Machine-learning estimates.

When Cs2Rb2CeS4 (C2/m) is calculated with ML-HSE06, the estimated least direct gap is 2.3 eV. We ran ML-HSE06 on CsLiSO₃·2H₂O (Cm) and found that its estimated least direct gap is 6.3 eV. We ran ML-HSE06 on Ca6ReS8 (Fm-3m) and found that its estimated least direct gap is 2.0 eV. When In2TeSI2 (Pbca) is calculated with ML-r²SCAN, the estimated least direct gap is 2.1 eV. We ran ML-HSE06 on Sr₂Ag₅ScO₆ (R3c) and found that its estimated least direct gap is 2.4 eV. We ran ML-r²SCAN+rVV10 on C₈H₂₀F₆V₄O₆PRh₂ (P1̄) and found that its estimated least direct gap is 0.7 eV. We ran ML-HSE06 on C10H10CdCl2Br2S2 (C2/c) and found that its estimated least direct gap is 4.0 eV. We ran ML-r²SCAN0 on β-eucryptite (LiAlSiO₄) (P6₄22) and found that its estimated least direct gap is 8.4 eV. We ran ML-r²SCAN+U on MgNiFeGaS₅ (Pm) and found that its estimated least direct gap is 0.8 eV. We ran ML-r²SCAN on DyCrZrO₅ (C2/c) (remark: 4f levels left out) and found that its estimated least direct gap is 2.3 eV. We ran ML-r²SCAN+rVV10 on CsRbZnBr₄ (P2₁/m) and found that its estimated least direct gap is 4.4 eV. We ran ML-r²SCAN+rVV10 on C₂₀H₁₄V₄O₄ (Ibca) and found that its estimated least direct gap is 1.3 eV.